Surrogate-model predictions

[ML-predicted HSE06] α-Al2O3 (space group R-3c), complex of Al replacing an O atom and K on the Al site (remark: shallow levels aren't counted): location of ε(-2/-3) above the valence band edge = 6.22 eV
[surrogate HSE06] cubic Sc2O3 (space group Ia-3), single Ga atom replacing O paired with one Cl atom in an interstitial position at nearest-neighbour distance: binding energy (attraction positive) for Ga_O(+5) + Cl_i(+1) → Ga_O–Cl_i(+6) = -0.52 eV
[surrogate HSE06] monoclinic HfO2 (space group P21/c), interstitial Li next to interstitial N (remark: shallow levels aren't counted): transition level for +3/+2 relative to the VBM = 1.79 eV
[ML-HSE06] cassiterite (SnO2), C substituting for O with the Cl-on-O substitution as its nearest neighbour (remark: shallow levels aren't counted): position of the +3/0 level above the VBM = 2.21 eV
[ML-predicted r2SCAN] 3C-SiC, substitutional Bi on the C sublattice diffusing with a C vacancy in the -1 charge state: migration energy = 5.22 eV
[estimated HSE06] wurtzite GaN (space group P63mc), nearest-neighbour configuration of Fe on the Ga sublattice and Y occupying one Ga site: pair binding energy at total charge +1 = 0.13 eV
[ML-predicted HSE] cubic GaP (space group F-43m), vanadium diffusing interstitially, zinc-blende, q=+1: migration barrier = 1.05 eV
[ML-predicted r2SCAN] diamond, substitutional S on the C sublattice diffusing with a C vacancy in the +2 charge state: migration enthalpy = 7.96 eV
[ML-estimated HSE06] HfZrO4 (space group Pc), Na on the Zr site beside an Al atom occupying a Hf site, an ordered alloy: association energy for Al_Hf(0) + Na_Zr(-1) → Al_Hf–Na_Zr(-1) = 1.2 eV
[estimated HSE06] monoclinic ZrO2, B on Zr's site next to a vacancy of O: neutral binding energy = 4.01 eV
[ML-predicted HSE06] wurtzite ZnO, nearest-neighbor pair of Zr in place of one Zn atom and substitutional N on the O sublattice: binding energy (positive if they attract) (N_O(0) + Zr_Zn(+2) → N_O–Zr_Zn(+2)) = 0.13 eV
[ML-estimated HSE06] wurtzite BeO, first-neighbour pair formed by a single C interstitial and C substituting for O (remark: shallow levels aren't counted): E(0/-1) − E_VBM = 5.65 eV
[ML-estimated HSE06] germanium, C_Ge-Te_Ge complex (remark: shallow levels aren't counted): location of ε(+1/0) above the valence band edge = 0.5 eV
[ML-estimated HSE06] bixbyite In2O3 (space group Ia-3), As occupying one O site in the first coordination shell of Zr substituting for In: binding energy (positive if they attract) (As_O(-1) + Zr_In(+1) → As_O–Zr_In(0)) = 0.46 eV
[ML-HSE06] wurtzite AlN (space group P63mc), Fe on Al's site next to Zn on Al's site: pair binding energy at total charge -2 = -0.49 eV
[ML-predicted r2SCAN] CdTe, 0 state of interstitial Ti, zinc-blende: migration barrier = 0.9 eV
[ML-estimated HSE06] Si-I, N on Si's site next to Pd on Si's site: stabilization energy of the pair in N_Si(0) + Pd_Si(0) → N_Si–Pd_Si(0) = 1.55 eV
[estimated HSE06] SnO (space group P4/nmm), As_O-V_O pair with charge -1, tetragonal: hopping barrier for long-range diffusion = 2.41 eV
[ML-HSE06] beta-Si3N4, zinc substituting for silicon next to a Li_i interstitial (remark: shallow levels aren't counted): ε(0/-1) measured down from the conduction band edge = 5.02 eV
[ML-estimated HSE06] alpha-quartz SiO2 (space group P3221), P on Si's site next to S on O's site (remark: shallow levels aren't counted): +1/-1 ionization level above the VBM = 5.55 eV
[ML-estimated HSE06] zinc-blende ZnS, one F atom in an interstitial position and substitutional La on the Zn site on neighbouring sites: complex binding energy with E_F at mid-gap = 0.85 eV
[ML-predicted HSE06] monoclinic Ga2O3, first-neighbour pair formed by substitutional W on the Ga site and an extra O atom between lattice sites (remark: shallow levels aren't counted): thermodynamic 0/-1 level above the valence band = 3.37 eV
[estimated HSE06] alpha-quartz GeO2 (space group P3121), single F interstitial immediately neighbouring Zn at a site normally held by Ge: fixed-charge binding energy (q = 0) = 1.01 eV
[ML-HSE06] hexagonal BN, single Se atom replacing N next to a single Sn atom replacing B: binding energy when E_F lies at mid-gap = 0.43 eV
[ML-predicted HSE06] anatase TiO2, Be_Ti-Li_i pair: binding energy (positive if they attract) (between neutral defects) = 3.1 eV
[ML-predicted HSE06] InGaZnO4 (space group P2/m), Cd on the Zn sublattice next to Al occupying one Ga site, an ordered alloy: equilibrium binding energy at the conduction band's bottom = 0.05 eV
[estimated HSE06] zinc-blende GaSb (space group F-43m), Ti_Ga-Zn_Ga pair: binding energy of the complex formed via Ti_Ga(+1) + Zn_Ga(-1) → Ti_Ga–Zn_Ga(0) = 0.24 eV
[estimated HSE06] hafnon (HfSiO4), Ta on Hf's site next to Ti on Si's site (remark: shallow levels aren't counted): location of ε(-3/-4) above the valence band edge = 6.98 eV
[surrogate HSE06] bulk 2H-MoS2, nearest-neighbour pair of the C-on-S substitution and the Ga-on-Mo substitution (remark: shallow levels aren't counted): thermodynamic -2/-3 level above the valence band = 1.29 eV
[ML-estimated r2SCAN] bulk 2H-WSe2, diffusing B interstitials carrying total charge -1: migration barrier = 1.22 eV
[ML-estimated HSE06] zinc-blende InP, complex of substitutional Cl on the P sublattice and an O interstitial: binding energy with the Fermi level at the conduction band's bottom = 0.38 eV
[estimated HSE06] rock-salt MgO, single Sc atom replacing Mg immediately neighbouring Cu at an interstitial site: binding energy (positive if they attract) (Fermi level at mid-gap) = -0.32 eV